Properties predicted by machine learning for known or invented materials (not first-principles results)

K2BaSnS4 [#166] by ML-r2SCAN+rVV10 -> estimated bandgap 2.3 eV
Zn4CaO5 [P42/mbc] by ML-r2SCAN+U -> modulus of rigidity 49 GPa